Estimates for ideal, clean interfaces

ML-predicted r2SCAN+rVV10 gives In(101) on a N-terminated ε-Fe2N-type Ta₂N(0001) substrate (remark: this method has passed no lab check, and failed one on pairs that react) an ideal work of separation of 1.13 J m⁻².
ML-predicted r2SCAN+rVV10 gives the tetragonal TiSb₂(101)/tetragonal Cu₂CdSnS₄(001) interface (remark: this method failed a lab check: work of separation) an ideal work of separation of 0.85 J m⁻².
ML-predicted r2SCAN+rVV10 gives the rhombohedral Ca₂AsI(0001)/hexagonal CaP(10-10) interface an ideal work of separation of 0.72 J m⁻².
ML-predicted r2SCAN+rVV10 gives Pm-3m NbIr3(110) on Pnma SrSnO3(010) (remark: this method failed a lab check: work of separation) an ideal work of separation of 3.03 J m⁻².
ML-predicted r2SCAN+rVV10 gives Ce(001) on a rock salt-type SrO(001) substrate (remark: this method failed a lab check: a work of adhesion's change between two substrates) an ideal work of separation of 1.1 J m⁻².
ML-predicted r2SCAN+rVV10 gives the cubic LaCd(100)/monoclinic Pd₇Se₂(10-1) interface an ideal work of separation of 3.82 J m⁻².
ML-predicted r2SCAN+rVV10 gives Pnma NiSi(001) on Cmc21 MoP2(111) an ideal work of separation of 2.7 J m⁻².
ML-predicted r2SCAN+rVV10 gives the rhombohedral Ni₃Se₂(10-11)/orthorhombic Nb₂C(100) interface an ideal work of separation of 2.72 J m⁻².
ML-predicted r2SCAN+rVV10 gives the tetragonal CuGaS₂(101)/orthorhombic Ba₃P₄(010) interface an ideal work of separation of 0.85 J m⁻².
ML-predicted r2SCAN+rVV10 predicts that F-43m GaAs(110) on Fm-3m Rb2PtCl6(110) has an ideal work of separation of 0.32 J m⁻².
ML-predicted r2SCAN+rVV10 predicts that the cubic Ca(110)/orthorhombic Ca₃VN₃(001) interface (remark: this method failed a lab check: work of separation) has an ideal work of separation of 1.15 J m⁻².
ML-predicted r2SCAN+rVV10 gives the trigonal MgCl₂(0001)/rhombohedral TlBiS₂(0001) interface an ideal work of separation of 0.15 J m⁻².